{"formula": "Ga2NiGe2Se8", "sg": "R-3m", "xc": "ML-r2SCAN+rVV10", "modulus of rigidity (G) [GPa]": 20}
{"formula": "LaCoGe2", "sg": "Cmcm", "xc": "ML-r2SCAN", "modulus of rigidity (G) [GPa]": 53}
{"formula": "Mg8Pd9Sn8", "sg": "F-43m", "xc": "ML-r2SCAN", "modulus of rigidity (G) [GPa]": 31}
{"formula": "Sc2MgCu3", "sg": "P-3m1", "xc": "ML-r2SCAN", "modulus of rigidity (G) [GPa]": 40}
{"formula": "LiCd2GaTe4", "sg": "P-6m2", "xc": "ML-r2SCAN+rVV10", "modulus of rigidity (G) [GPa]": 11}
{"formula": "Ca7Sr12ZrO32", "sg": "P1", "xc": "ML-r2SCAN+U", "modulus of rigidity (G) [GPa]": 45}
{"formula": "In3Sn4BiTe8S2", "sg": "P4/n", "xc": "ML-r2SCAN+rVV10", "modulus of rigidity (G) [GPa]": 16}
{"formula": "CeMgZn2", "sg": "Fm-3m", "xc": "ML-r2SCAN", "modulus of rigidity (G) [GPa]": 36}